Machine-learning estimates, not calculations

crystal; symmetry; system; theory; remark; result
monoclinic ZrO2; -; rhenium in place of one zirconium atom beside lanthanum in place of one zirconium atom; estimated HSE06; shallow levels aren't counted; +2/+1 level, VBM-referenced 2.35 eV
hexagonal La2O3; -; complex of a Sc_La substitution and W at a La site; surrogate HSE06; shallow levels aren't counted; +3/+2 ionization level above the VBM 2.84 eV
alpha-quartz SiO2; P3221; single Cu interstitial next to B occupying one Si site; estimated HSE06; shallow levels aren't counted; transition level above valence band (0/-2) 6.86 eV
wurtzite ZnO; -; vacancy of Zn next to interstitial O; estimated HSE06; shallow levels aren't counted; ε(-1/-2) above the valence band maximum 1.94 eV
InGaZnO4; P2/m; Al_In-V_In pair, an ordered alloy; surrogate HSE06; shallow levels aren't counted; transition level above valence band (0/-2) 1.38 eV
wurtzite AlN; -; lithium atom occupying an aluminum site next to silicon in place of one nitrogen atom; ML-estimated HSE06; shallow levels aren't counted; +4/+3 charge-state transition energy above the VBM 0.79 eV
zircon-type ZrSiO4; -; single Ni interstitial directly beside K at a site normally held by Si; ML-estimated HSE06; shallow levels aren't counted; transition level above valence band (+3/+2) 0.36 eV
diamond cubic Si; Fd-3m; complex of Au in place of one Si atom and substitutional Au on the Si sublattice; ML-estimated HSE06; shallow levels aren't counted; +1/0 charge-state transition energy above the VBM 0.07 eV